# Learned estimates of DFT results for known or invented materials

triclinic PrBi7In8O24 in P1, at 300 kelvin
functional: ML-DFT (r2SCAN)
Γ_4ph as a percentage of Γ_total for heat-carrying phonons: 12.6